These calculated values have been blurred a little, so none is exact

We ran approximate HSE06 on the -1 state of interstitial F atoms in wurtzite GaN and found that its migration energy (along [0 0 1]) is 2.21 eV.
We ran approximate HSE06 on Cu_int in the +2 charge state in LaAlO3 in R-3c (rhombohedral, unpaired electrons: 1) and found that its migration energy (in all three dimensions) is 2.22 eV.
We ran approximate HSE06 on Ge migration by the interstitial mechanism in AlAs in F-43m (zinc-blende, charge +2) and found that its migration energy (in all three dimensions) is 1.23 eV.
We ran approximate HSE06 on vacancy-assisted Zr on Hf sites (with V_Hf) with charge -4 in polar orthorhombic HfO2 (remark: The r2SCAN search in 96 sites also met a path whose top is at only about 2.3 eV) and found that its migration barrier (within the (0 1 0) plane) is 2.94 eV.
We ran approximate r2SCAN on the Hf interstitial with charge 0 in SiC in P63mc (4H) (remark: The lowest form's or the saddle's largest moves, in the smaller cell and then in HSE06, add up to over 0.8 Å, so HSE06's value is less sure) and found that its migration enthalpy (within the (0 0 1) plane) is 1.85 eV.
When Ru interstitial with charge +1 in Al2O3 (corundum, unpaired electrons: 1) is calculated with approximate HSE06, the kinetic barrier to long-range diffusion (within the (0 0 1) plane) is 3.03 eV.
When vacancy-mediated In diffusion in Cu in Fm-3m (fcc, on Cu's site, paired with a vacancy of Cu) is calculated with approximate r2SCAN, the hopping barrier for long-range diffusion (in all three dimensions) is 1.28 eV.
When the interstitial Mn atom with charge +2 in GaAs in F-43m (zinc-blende, unpaired electrons: 5) is calculated with approximate r2SCAN, the long-range migration barrier (in all three dimensions) is 1.05 eV.
We ran approximate r2SCAN on interstitially diffusing Au with charge +1 in CdTe (zinc-blende) and found that its rate-limiting migration barrier (in all three dimensions) is 0.77 eV.
When diffusing B interstitials with charge -1 in HfSiO4 (zircon-type) is calculated with approximate HSE06, the migration barrier (along [0 1 0]) is 1.26 eV.
We ran approximate r2SCAN on interstitial copper diffusion in TiO2 in P42/mnm (rutile, charge +1) and found that its migration barrier (along [0 0 1]) is 0.13 eV.
We ran approximate r2SCAN on Al_Ga with a neighbouring V_Ga, q = -3 in GaP (zinc-blende) and found that its migration enthalpy (in all three dimensions) is 2.15 eV.
When interstitial Ru atoms with charge 0 in MoS2 (bulk 2H) is calculated with approximate r2SCAN (remark: At the highest saddle the closed shell isn't the lowest electronic state; If the spin changes on the way, to 2 unpaired electrons, the barrier in r2SCAN could be as low as 0.87 eV; If the spin changes on the way, to 2 unpaired electrons, the barrier in HSE06 could be as low as 0.78 eV), the migration barrier (within the (0 0 1) plane) is 0.8 eV.
When interstitial S in charge state -2 in garnet Y3Al5O12 is calculated with approximate r2SCAN (remark: r2SCAN's barrier changed by +0.52 eV from the smaller supercell to the larger, so it may not be converged in the cell's size; In r2SCAN a form with the displaced host atom further from the guest, or the host further rearranged, lies up to 0.4 eV below the lowest compact form), the rate-limiting migration barrier (along [1 -1 -1]) is 2.45 eV.
We ran approximate r2SCAN on substitutional S on the O sublattice diffusing with a O vacancy carrying total charge +2 in SnO2 in P42/mnm (rutile) and found that its energy barrier for diffusion (excluding formation) (along [0 0 1]) is 2.7 eV.
We ran approximate HSE06 on interstitial W [+6] in GeO2 (rutile) (remark: r2SCAN's barrier changed by -0.87 eV from the smaller supercell to the larger, so it may not be converged in the cell's size; In r2SCAN a form with the displaced host atom further from the guest, or the host further rearranged, lies up to 0.9 eV below the lowest compact form) and found that its migration barrier (along [0 0 1]) is 2.07 eV.
We ran approximate r2SCAN on the +5 state of As on interstitial sites in In2O3 in Ia-3 (bixbyite) (remark: r2SCAN's barrier changed by -0.31 eV from the smaller supercell to the larger, so it may not be converged in the cell's size; In r2SCAN a form with the displaced host atom further from the guest, or the host further rearranged, lies up to 0.2 eV below the lowest compact form) and found that its activation energy for migration (in all three dimensions) is 0.56 eV.
When the +5 state of the Ta interstitial in Y2O3 in Ia-3 (bixbyite) is calculated with approximate HSE06 (remark: r2SCAN's barrier changed by -0.42 eV from the smaller supercell to the larger, so it may not be converged in the cell's size; In r2SCAN a form with the displaced host atom further from the guest, or the host further rearranged, lies up to 0.8 eV below the lowest compact form), the long-range migration barrier (in all three dimensions) is 1.4 eV.
When O-site Cl with an adjacent O vacancy [+3] in La2O3 in P-3m1 (hexagonal) is calculated with approximate HSE06 (remark: The guest and the vacancy have formal charges of one sign, so they may repel, and be kept together only by the definition; In r2SCAN a form with the empty site further from the guest, or the host further rearranged, lies up to 0.2 eV below the lowest compact form), the migration barrier (within the (0 0 1) plane) is 1.05 eV.
We ran approximate HSE06 on migration of interstitial phosphorus in SiGe in F-43m (ordered zinc-blende, charge +1) and found that its migration energy (in all three dimensions) is 0.64 eV.
When interstitially diffusing Fe [0] in ZnTe in F-43m (zinc-blende, unpaired electrons: 2) is calculated with approximate HSE06 (remark: The search reached its limit of time before it had tried every likely hop, so a lower path is likelier than usual; By HSE06's final energies the form with 4 unpaired electrons is 0.06 eV lower, but its own barrier failed a test), the hopping barrier for long-range diffusion (in all three dimensions) is 0.02 eV.
We ran approximate r2SCAN on mobile interstitial As [-1] in C in Fd-3m (diamond-cubic) (remark: The program warned of excitonic_instability at the lowest form or on the highest hop, so an electronic state may not be the lowest; At the highest saddle the closed shell isn't the lowest electronic state; If the spin changes on the way, to 2 unpaired electrons, the barrier in r2SCAN could be as low as 7.31 eV; If the spin changes on the way, to 2 unpaired electrons, the barrier in HSE06 could be as low as 7.57 eV) and found that its migration enthalpy (in all three dimensions) is 8.06 eV.
When Ge interstitial in charge state +4 in wurtzite BeO is calculated with approximate r2SCAN (remark: In r2SCAN another form that isn't compact lies up to 0.2 eV below the one that the barrier counts from), the energy barrier for diffusion (excluding formation) (in all three dimensions) is 2.97 eV.
We ran approximate r2SCAN on interstitial Ti atoms carrying total charge +1 in Ge (diamond-cubic, unpaired electrons: 3) and found that its migration barrier (in all three dimensions) is 1.22 eV.
We ran approximate HSE06 on vanadium hopping between interstitial positions in Si (neutral charge state, unpaired electrons: 1) (remark: If the spin changes on the way, to 5 unpaired electrons, the barrier in r2SCAN could be as low as 1.18 eV; In HSE06 the form with 5 unpaired electrons is 0.09 eV lower, and its own barrier is 1.00 eV; If the spin changes on the way, to 3 unpaired electrons, the barrier in r2SCAN could be as low as 1.38 eV; If the spin changes on the way, to 3 unpaired electrons, the barrier in HSE06 could be as low as 1.12 eV) and found that its 3D migration energy barrier E_m is 1.5 eV.
When the -2 state of O in interstitial configuration in CaF2 (fluorite-type) is calculated with approximate HSE06 (remark: In r2SCAN a form with the displaced host atom further from the guest, or the host further rearranged, lies up to 0.1 eV below the lowest compact form), the migration enthalpy (in all three dimensions) is 1.79 eV.
When Ga on interstitial sites in the +3 charge state in AlN in P63mc (wurtzite) is calculated with approximate HSE06, the diffusion barrier (within the (0 0 1) plane) is 1.66 eV.